{"formula": "KNbO₃/LaAlO₃ heterojunction, coherently strained to (001)-oriented KTaO₃", "xc": "an ML model of a dielectric-dependent hybrid + SOC", "remark": "this method failed a lab check", "conduction band offset ΔEc (positive if lower in KNbO₃) [eV]": 2.34}
{"formula": "β-Al₀.₇₅Ga₁.₂₅O₃/β-Al₁.₅Ga₀.₅O₃ heterojunction, coherently strained to (001)-oriented β-Al₁.₅In₀.₅O₃", "xc": "an ML model of a dielectric-dependent hybrid + SOC", "remark": "this method failed a lab check", "conduction band offset ΔEc (positive if lower in β-Al₀.₇₅Ga₁.₂₅O₃) [eV]": 0.64}
{"formula": "β-In₀.₅Ga₁.₅O₃/β-Al₀.₇₅Ga₁.₂₅O₃ heterojunction, coherently strained to (010)-oriented β-Ga₂O₃", "xc": "an ML model of a dielectric-dependent hybrid + SOC", "remark": "this method failed a lab check", "conduction band offset ΔEc (positive if lower in β-In₀.₅Ga₁.₅O₃) [eV]": 1.27}
{"formula": "β-Al0.75Ga1.25O3/β-Al1.25Ga0.75O3 on β-Al0.5Ga1.5O3(001)", "xc": "an ML model of a dielectric-dependent hybrid + SOC", "remark": "this method failed a lab check", "conduction band offset ΔEc (positive if lower in β-Al₀.₇₅Ga₁.₂₅O₃) [eV]": 0.48}
{"formula": "NaSbO₃/LaScO₃ heterojunction, coherently strained to (001)-oriented BiAl₀.₂₅Sc₀.₇₅O₃", "xc": "an ML model of a dielectric-dependent hybrid + SOC", "remark": "this method failed a lab check", "conduction band offset ΔEc (positive if lower in NaSbO₃) [eV]": 3.69}
{"formula": "SrSnO₃/Ba₀.₅Pb₀.₅TiO₃ heterojunction, coherently strained to (001)-oriented CaZrO₃", "xc": "an ML model of a dielectric-dependent hybrid + SOC", "remark": "this method failed a lab check", "conduction band offset ΔEc (positive if lower in SrSnO₃) [eV]": -0.33}
{"formula": "BaTiO₃/BiAlO₃ heterojunction, coherently strained to (001)-oriented SrTiO₃", "xc": "an ML model of a dielectric-dependent hybrid + SOC", "remark": "this method failed a lab check", "conduction band offset ΔEc (positive if lower in BaTiO₃) [eV]": -0.08}
{"formula": "β-Al₁.₅Ga₀.₅O₃/β-Ga₂O₃ heterojunction, coherently strained to (010)-oriented β-Al₀.₅In₀.₅GaO₃", "xc": "an ML model of a dielectric-dependent hybrid + SOC", "remark": "this method failed a lab check", "conduction band offset ΔEc (positive if lower in β-Al₁.₅Ga₀.₅O₃) [eV]": -1.37}
{"formula": "La₀.₅Bi₀.₅ScO₃/SrZr₀.₇₅Hf₀.₂₅O₃ heterojunction, coherently strained to (001)-oriented LaInO₃", "xc": "an ML model of a dielectric-dependent hybrid + SOC", "remark": "this method failed a lab check", "conduction band offset ΔEc (positive if lower in La₀.₅Bi₀.₅ScO₃) [eV]": 1.08}
{"formula": "LaLuO₃/Ba₀.₅Ca₀.₅TiO₃ heterojunction, coherently strained to (001)-oriented SrTiO₃", "xc": "an ML model of a dielectric-dependent hybrid + SOC", "remark": "this method failed a lab check", "conduction band offset ΔEc (positive if lower in LaLuO₃) [eV]": -3.47}
{"formula": "BiSc0.5In0.5O3/KTaO3 on SrZr0.75Hf0.25O3(001)", "xc": "an ML model of a dielectric-dependent hybrid + SOC", "remark": "this method failed a lab check", "conduction band offset ΔEc (positive if lower in BiSc₀.₅In₀.₅O₃) [eV]": -0.52}
{"formula": "β-In0.25Ga1.75O3/β-Al1.25Ga0.75O3 on β-Ga2O3(001)", "xc": "an ML model of a dielectric-dependent hybrid + SOC", "remark": "this method failed a lab check", "conduction band offset ΔEc (positive if lower in β-In₀.₂₅Ga₁.₇₅O₃) [eV]": 1.25}
{"formula": "β-Al₀.₅In₀.₅GaO₃/β-Al₁.₅Ga₀.₅O₃ heterojunction, coherently strained to (001)-oriented β-Ga₂Se₃", "xc": "an ML model of a dielectric-dependent hybrid + SOC", "remark": "this method failed a lab check", "conduction band offset ΔEc (positive if lower in β-Al₀.₅In₀.₅GaO₃) [eV]": 1.30}
{"formula": "BaHf₀.₇₅Ge₀.₂₅O₃/K₀.₅Ag₀.₅Nb₀.₇₅Sb₀.₂₅O₃ heterojunction, coherently strained to (001)-oriented K₀.₅Ag₀.₅Nb₀.₇₅Sb₀.₂₅O₃", "xc": "an ML model of a dielectric-dependent hybrid + SOC", "remark": "this method failed a lab check", "conduction band offset ΔEc (positive if lower in BaHf₀.₇₅Ge₀.₂₅O₃) [eV]": -2.73}
{"formula": "AgNbO₃/LaGaO₃ heterojunction, coherently strained to (001)-oriented SrTiO₃", "xc": "an ML model of a dielectric-dependent hybrid + SOC", "remark": "this method failed a lab check", "conduction band offset ΔEc (positive if lower in AgNbO₃) [eV]": 2.60}
{"formula": "β-In₀.₂₅Ga₁.₇₅O₃/β-Al₁.₅In₀.₅O₃ heterojunction, coherently strained to (010)-oriented β-Ga₂O₃", "xc": "an ML model of a dielectric-dependent hybrid + SOC", "remark": "this method failed a lab check", "conduction band offset ΔEc (positive if lower in β-In₀.₂₅Ga₁.₇₅O₃) [eV]": 1.05}
{"formula": "LaAl₀.₅Lu₀.₅O₃/KTa₀.₇₅Nb₀.₂₅O₃ heterojunction, coherently strained to (001)-oriented LaInO₃", "xc": "an ML model of a dielectric-dependent hybrid + SOC", "remark": "this method failed a lab check", "conduction band offset ΔEc (positive if lower in LaAl₀.₅Lu₀.₅O₃) [eV]": -3.17}
{"formula": "YScO3/Y0.5Bi0.5Ga0.75Lu0.25O3 on LaScO3(001)", "xc": "an ML model of a dielectric-dependent hybrid + SOC", "remark": "this method failed a lab check", "conduction band offset ΔEc (positive if lower in YScO₃) [eV]": -1.49}
{"formula": "LaScO3/BaTiO3 on SrTiO3(001)", "xc": "an ML model of a dielectric-dependent hybrid + SOC", "remark": "this method failed a lab check", "conduction band offset ΔEc (positive if lower in LaScO₃) [eV]": -2.86}
{"formula": "YAl₀.₂₅In₀.₇₅O₃/KNbO₃ heterojunction, coherently strained to (001)-oriented SrHf₀.₅Sn₀.₅O₃", "xc": "an ML model of a dielectric-dependent hybrid + SOC", "remark": "this method failed a lab check", "conduction band offset ΔEc (positive if lower in YAl₀.₂₅In₀.₇₅O₃) [eV]": -2.06}
{"formula": "β-Al₁.₂₅In₀.₅Ga₀.₂₅O₃/β-Al₁.₅Ga₀.₅O₃ heterojunction, coherently strained to (001)-oriented β-Ga₂O₃", "xc": "an ML model of a dielectric-dependent hybrid + SOC", "remark": "this method failed a lab check", "conduction band offset ΔEc (positive if lower in β-Al₁.₂₅In₀.₅Ga₀.₂₅O₃) [eV]": 0.80}
{"formula": "LaGaO3/LaScO3 on AgNbO3(001)", "xc": "an ML model of a dielectric-dependent hybrid + SOC", "remark": "this method failed a lab check", "conduction band offset ΔEc (positive if lower in LaGaO₃) [eV]": 0.63}
{"formula": "β-Al₀.₇₅Ga₁.₂₅O₃/β-AlGaO₃ heterojunction, coherently strained to (010)-oriented β-Al₁.₂₅In₀.₅Ga₀.₂₅O₃", "xc": "an ML model of a dielectric-dependent hybrid + SOC", "remark": "this method failed a lab check", "conduction band offset ΔEc (positive if lower in β-Al₀.₇₅Ga₁.₂₅O₃) [eV]": 0.31}
{"formula": "La0.5Bi0.5Al0.25Sc0.75O3/SrHfO3 on SrZr0.5Ti0.5O3(001)", "xc": "an ML model of a dielectric-dependent hybrid + SOC", "remark": "this method failed a lab check", "conduction band offset ΔEc (positive if lower in La₀.₅Bi₀.₅Al₀.₂₅Sc₀.₇₅O₃) [eV]": 1.52}